Surrogate-model predictions

ML-estimated r2SCAN+rVV10 gives KCuO<sub>2</sub>(110) [Cmcm] grown on ZrO<sub>2</sub>(111) [Fm-3m] a separation work of 0.35 J/m².

ML-estimated r2SCAN+rVV10 predicts that I-4 Ni3P(110) on F-43m BeS(100) (remark: this method failed a lab check: work of separation) has a separation work of 1.13 J/m².

ML-estimated r2SCAN+rVV10 predicts that Mo<sub>3</sub>Ga(111) [Pm-3n] grown on Na(111) [Im-3m] has a separation work of 1.48 J/m².

ML-estimated r2SCAN+rVV10 predicts that PtTe(0001) [R-3m] grown on MnSb(10-11) [P6<sub>3</sub>/mmc] has a separation work of 1.05 J/m².

ML-estimated r2SCAN+rVV10 predicts that V(110) [Im-3m] grown on Pd(100) [Fm-3m] has a separation work of 5.34 J/m².

ML-estimated r2SCAN+rVV10 predicts that P6/mmm YB2(10-11) on P4/mmm FePt(101) has a separation work of 3.02 J/m².

ML-estimated r2SCAN+rVV10 gives Pm-3m NiAl(111) on P6/mmm ThIr5(0001) a separation work of 5 J/m².

ML-estimated r2SCAN+rVV10 gives InAs(110) [F-43m] grown on CdSnP<sub>2</sub>(101) [I-42d] a separation work of 0.93 J/m².